These calculated values have been blurred a little, so none is exact

approximate DFT-r2SCAN run on GeO2 [P3121], In migration by the interstitial mechanism, α-quartz, charge +3 finished: migration barrier height along [0 0 1] = 0.09 eV